Rough figures, taken from calculations and perturbed at random.

For reference, the approximate r2SCAN with HSE06 band edges hole Schottky barrier for the amorphous ZrO2/largely disordered Pb3Ti interface (remark: a learned potential made the glass; doubtful) is 4.59 eV.
Method: approximate r2SCAN; property: energy for Ge-site substitution in the second atomic layer of Ge with respect to the main interfacial site; structure: substitutional Al on Ge or Si sites at the Si0.5Ge0.5/Ge(001) interface (1.55×10¹⁴ per cm²) (remark: the alloy is an ordered stand-in); value: -0.06 eV.
Checked the approximate HSE06 association energy for neutral defects (positive if bound) for Si incorporated on the B sublattice neighboring a B antisite on the N site in hexagonal boron nitride and got 2.1 eV.
Approximate HSE06 with spin–orbit coupling puts the segregation energy E_seg from the bulk for the B_Si defect at film site 1 of Si/a-Y0.33Si0.67 interface sample 4 (coordination environment: 1 Y, 3 Si) at -0.5 eV.
